Estimates, from a fitted model

OK so BCuF₅ has an ML-estimated bandgap of 3.92 eV.